| Compound | Space group | Method | Static dielectric constant |
|---|---|---|---|
| C₅H₃AgN₆ | P2₁ | ML-r²SCANh | 4.86 |
| aluminum bismuth phosphide Al₂₇BiP₂₆ | F-43m | ML-r²SCAN | 9.8 |